Rough figures, taken from calculations and perturbed at random

Interstitial K, q = +1 in TiO2 (anatase) was studied in approximate r2SCAN, where its migration barrier (in all three dimensions) equals 0.15 eV.